Estimates, from a fitted model

# ML-estimated fundamental gap [eV]; ML-estimated energy of formation [eV/atom]
AlNdNa2S4 3.55 -1.75
Mn0.97Hg0.03Cl2 5.18 -1.56
Cd6DyCa3Sb7 0.44 -0.59
Ga5RbS6 2.85 -1.08
MgLiNaS2 4.22 -1.54
MgC2P2O10 8.06 -2.23
Pr2NF3 3.11 -3.51
NaBi2Se3Cl 0.91 -0.71
Dy3Al0.475B0.025SiSe7 1.90 -1.59
Co0.02Fe0.98Se2 0.95 -0.37
CsYb0.9Er0.1ZnS3 2.67 -1.73
AsCsF 1.76 -1.79
Zn0.35In0.65Sb 0.40 -0.15
BiAg2CsSe3 1.14 -0.52
InNaS6Se2 2.18 -0.41
TlScAs2S7 1.95 -0.57
P6Te10Pb 0.73 -0.02
Pb0.8Sr0.2Se 0.69 -0.83
Zn0.98Cd0.02Cu2SiS4 3.03 -0.72
Zn2B8H22Ti6N4O15 3.43 -1.43
ErSi66 0.92 -0.03
Cu2HgSn0.25Ge0.75S4 1.28 -0.38
CdSnP1.35As0.65 0.87 -0.18
CsSnCl0.5Br2.5 1.94 -1.41